ML-r²SCAN+D4 gives a (211)-oriented surface of TlGeSe₃ [No. 41] an ionization potential (IP) of 5.53 eV. ML-RPBE gives the (10-2) surface of CoGe6RhSe12 [P2/m] a chlorine adsorption energy calculated with the RPBE functional of -0.03 eV. ML-DFT (r2SCAN) gives Sr₂TaO₃Sb [No. 63] a hole effective mass mp* of 0.320 m0. ML-r²SCAN+rVV10 with HSE06 band edges predicts that a Mg₃NF₃(100)/RbLaO₂(10-14) junction has a valence band offset Ev(film) − Ev(substrate) of 0.37 eV.